Estimates, from a fitted model

For each compound: ML-estimated energy gap [eV]; ML-estimated shear modulus μ [GPa]; ML-estimated modulus of elasticity [GPa]
Cs3Sb1.8Bi0.2Cl9 | 2.9 7.4 18.5
Cs0.3Rb0.7SmGeSe4 | 2.2 12.9 32.3
Ag3VS4 | 1.3 10.2 26.8
Tl2NbCuTe4 | 0.8 10.8 27.9
Tl2HfTi3O9 (space group P-3c1, trigonal) | 2.9 46.8 124
Mo0.8Cr0.2NCl3 | 1.8 6.3 16.1
CuIn0.5Ga0.5S2 | 1.9 30.7 81
Ge3Tb2Te6 (space group R-3m, rhombohedral) | 0.49 23.1 57
La3CoAlSe7 (space group P63) | 1.4 24.4 64
AgPb2.8Sr1.2ClO4 | 2.5 20.7 54
Ba2YAlSe5 | 2.6 23.5 59
Li13P4Br0.24N10Cl2.76 | 5.2 42.1 102
NI3 | 1.6 5.3 13.7
Sm4Te3O4 | 1.5 32.5 83
In4B6O15 | 4.8 70 186
Al0.05Zn0.95O | 3.4 45.4 120
Cs2ReH9 (space group P-62m, hexagonal) | 5.1 6.3 15.9
Ta3CuO8 | 2.2 69 181
K9CeTe6 | 2.0 8.4 21.4
Rb0.98Cs0.02Cl | 8.4 7.5 19.4
NdTlSiS4 (space group P21/c, monoclinic) | 2.8 19.1 47.7
S4Se3Sr4 | 2.0 22.8 59
Na2TeMoO6 | 3.8 20.4 53
K3NdSi2S7 | 3.4 14.2 36.3
CsZn3In3Ag4O10 | 2.4 31.0 84
Ba3Ta4.3Nb0.7NO14 | 2.8 76 196
ZnNiHF6 | 3.0 25.3 65
Rb4IrO4 | 1.1 13.7 36.6
Li3La2Y3Mo6S27 | 1.8 19.0 49.0
Mg0.4Zn0.6O | 4.2 48.2 128
Pr3PS5Cl2 | 2.9 23.2 59
DyCo2O5 | 1.0 77 204